# Machine-learning estimates (not simulated directly)

formula & symmetry & theory & Drude plasma frequency [eV] \\
\hline
Sc$_{8}$Mo & I4/mmm & ML-r2SCAN & 1.95 \\